Answer: the room-temperature ML-estimated refractive index of Bi1.27Sb0.73S3 is 4.0.
Under ambient conditions, SrCdP2O7 has an ML-estimated index of refraction of 1.7.